Predictions of a model fitted to DFT for real and hypothetical materials (not first-principles results)

| crystal | space group | theory | free-carrier plasma energy without interband screening [eV] |
|---|---|---|---|
| Ta3Sc3Zn intermetallic | Cmcm | ML-r2SCAN | 2.62 |
| tantalum zirconium sulfide TaZr4S8 | R-3m | ML-r2SCAN | 3.42 |
| Ru3Pd2Cd3Sc9Mg7 | R-3m | ML-r2SCAN | 2.68 |
| calcium gold germanide Ca2Au3Ge | P63/mmc | ML-r2SCAN | 3.90 |
| NbAg6Ga2 | C2/m | ML-r2SCAN | 4.43 |
| Sr3Ni2Pt3 intermetallic | C2/m | ML-r2SCAN | 2.44 |
| Y5CuAg4 | P4/mmm | ML-r2SCAN | 4.73 |
| yttrium scandium cobalt boride Y3Sc3Co10B4 | P-62m | ML-r2SCAN | 2.06 |
| strontium niobium arsenide SrNb2As2 | I4/mmm | ML-r2SCAN | 3.74 |
| ZrVCo intermetallic | Imma | ML-r2SCAN | 3.60 |
| Ba4Be13Si3Ni9 | R-3m | ML-r2SCAN | 2.93 |
| WCrB2 | Amm2 | ML-r2SCAN | 3.97 |
| scandium cobalt copper selenide Sc6CoCuSe2 | Imm2 | ML-r2SCAN | 1.68 |
| IrZn6ScSr4Ba4 | Pmm2 | ML-r2SCAN | 2.07 |
| La2SiIrSn4 | Amm2 | ML-r2SCAN | 3.25 |
| ScAgAl4 intermetallic | P6/mmm | ML-r2SCAN | 5.25 |
| Y2ZrGe9AuC2 | P-43m | ML-r2SCAN | 3.12 |
| Ac2IrPtSn4 intermetallic | Amm2 | ML-r2SCAN | 4.06 |
| Fe6In2NdSiB2 | I4/mmm | ML-r2SCAN | 2.45 |
| Mg4Zn8Ag21Sb8Au7 | Cmmm | ML-r2SCAN | 4.12 |
| BaYPd2In4 | Amm2 | ML-r2SCAN | 3.71 |
| Ru3CuAg4 | Pmmm | ML-r2SCAN | 5.09 |
| LaIr4In6 intermetallic | P-6m2 | ML-r2SCAN | 3.67 |
| titanium lead carbide Ti4PbC3 | P63/mmc | ML-r2SCAN | 3.61 |
| Ti4ON | C2/c | ML-r2SCAN | 2.58 |
| Ca8SiSnBi | P3m1 | ML-r2SCAN+rVV10 | 1.94 |
| MgNiZn4 intermetallic | Pmma | ML-r2SCAN | 6.21 |
| Sr2YAl9 intermetallic | R-3m | ML-r2SCAN | 3.86 |
| Pd8Ge2Si | C2/m | ML-r2SCAN | 4.69 |
| TmZn2Si2 | I4/mmm | ML-r2SCAN | 5.81 |
| calcium zirconium tantalum nitride CaZr4TaN5 | R3m | ML-r2SCAN | 3.47 |
| CaCu2Au4 | I4/mmm | ML-r2SCAN | 5.52 |